README: all listed values are machine-learned estimates of what the stated method would give and should not be cited as calculations or measurements. Some random noise has been added.

For reference, the ML-predicted HSE06 defect-pair binding energy (all species neutral, positive for attraction) for a pair of adjacent defects in zinc-blende ZnS comprising the Sc-on-Zn substitution and interstitial O is 3.3 eV.
Turning to one Mo atom in place of a host Ge atom directly beside Bi occupying one Ge site in quartz-type GeO2, the ML-predicted HSE06 defect binding energy (pair and separate parts all uncharged, positive means bound) amounts to 5.6 eV.
For a system consisting of the H_Sb substitutional defect directly beside interstitial Co in zinc-blende GaSb, the ML-predicted HSE06 pairing energy (isolated neutral defects minus neutral pair, positive if bound) is 1.9 eV.
What does ML-predicted HSE06 give for the defect-defect binding energy of the nearest-neighbour pair of the Mo adatom and an extra Fe atom on the monolayer in monolayer WSe2 (remark: all defects neutral)? about 0.3 eV.
The predicted defect-pair binding energy (all species neutral, positive for attraction) for the Si_O substitutional defect and the Ta_i defect side by side in β-Ga2O3, using ML-predicted HSE06, is 1.5 eV.
Our ML-predicted HSE06 estimate of the defect-pair binding energy (all species neutral, positive for attraction) for Co at a site normally held by Al next to the H_i defect in AlAs is about 1.37 eV.
Based on ML-predicted HSE06, the neutral-state binding energy for the Li_i defect adjacent to the Bi_S substitutional defect in ZnS (F-43m) is estimated at 2.8 eV.
[ML-predicted HSE06] The defect-pair binding energy for the nearest-neighbour configuration of an extra Mn atom between lattice sites and one Mo atom in an interstitial position in InP (remark: all defects neutral) is about 2.3 eV.
Result for S occupying one O site immediately neighbouring Ag at an interstitial site in GeO2 (P42/mnm), ML-predicted HSE06 level, association energy (energy released on pairing, with all species neutral): about -0.2 eV.
Estimated pair binding energy (neutral charge states, negative if unbound) for the nearest-neighbour pair of interstitial vanadium and C on the Al sublattice in θ-Al2O3 (ML-predicted HSE06): 4.8 eV.
With exchange and correlation described by ML-predicted HSE06, the pair dissociation energy (energy needed to split the neutral pair into isolated neutral defects) for F at a site normally held by Mo in the first coordination shell of the Fe-on-Te substitution in monolayer MoTe2 is 3.1 eV.
Q: What is the ML-predicted HSE06 pair binding energy (neutral charge states, negative if unbound) for a single Te atom replacing O as a nearest neighbour of an extra S atom between lattice sites in crystalline InGaZnO4, with Ga and Zn ordered in rows? A: -0.1 eV.
Checked the ML-predicted HSE06 complex binding energy (sum of the two neutral formation energies minus that of the neutral pair) for a complex of Sb at a site normally held by Ca and interstitial B at nearest-neighbour separation in fluorite CaF2 and got 2.0 eV.
The ML-predicted HSE06 result for the binding energy (drop in energy from two distant neutral defects to one neutral pair) of one Sn atom in place of a host Cd atom immediately neighbouring the Cl_Te substitutional defect in CdTe is 1.40 eV.
When interstitial Ni next to one Pd atom in an interstitial position in CdTe is treated with ML-predicted HSE06, the pair binding strength (energy by which the neutral pair lies below its separate neutral constituents) is about 0.7 eV.
For the binding energy (neutral pair relative to its separate neutral parts, positive if bound) of a defect pair in ZrSiO4 with Nb substituting for Zr next to a single As atom replacing Zr, ML-predicted HSE06 yields 2.30 eV.
Within ML-predicted HSE06, the neutral binding energy (referenced to the two isolated neutral defects, positive if pairing is favoured) for the 1NN complex of Ta at an interstitial site with a vacant O site in Si2N2O comes to 3.00 eV.
